Estimated by a model fitted to DFT

| Crystal | Functional | Remark | Work of separation [J/m²] |
|---|---|---|---|
| hexagonal Ti₂InN(0001) grown on hexagonal Y₅Ge₃(0001) | surrogate r²SCAN+rVV10 | - | 3.03 |
| tetragonal MoO₂(101) grown on hexagonal YB₂(112̄0) | surrogate r²SCAN+rVV10 | - | 2.75 |
| orthorhombic GaO₂H(100) grown on MoSi2-type OsAl₂(001) | surrogate r²SCAN+rVV10 | - | 1.81 |
| cubic RbAu(110) grown on cubic CdS(110) | surrogate r²SCAN+rVV10 | - | 0.67 |
| cubic InP(111)B grown on tetragonal K₂PdCl₄(100) | surrogate r²SCAN+rVV10 | - | 0.35 |
| rock salt-structured TiC(110)–Hf(0001) interface | surrogate r²SCAN+rVV10 | this method has passed no lab check, and failed one on pairs that react | 4.94 |
| P63/mmc Cd(0001) on Cmcm SrSn(111) | surrogate r²SCAN+rVV10 | - | 0.97 |
| tetragonal AlInAs₂(001) [zincblende (100)] grown on cubic CuI(100) | surrogate r²SCAN+rVV10 | - | 1.09 |
| monoclinic CoGe(001) grown on cubic YMg(110) | surrogate r²SCAN+rVV10 | - | 3.28 |
| Fm-3m Pd(110) on C2/m CuAl(10-1) | surrogate r²SCAN+rVV10 | - | 4.88 |
| rhombohedral Bi₄Se₃(0001) grown on tetragonal Ba₄As₂O(110) | surrogate r²SCAN+rVV10 | this method failed a lab check: work of separation | 0.47 |
| Cmc21 Si2N2O(110) on Pnma Ca2Si(001) | surrogate r²SCAN+rVV10 | - | 2.14 |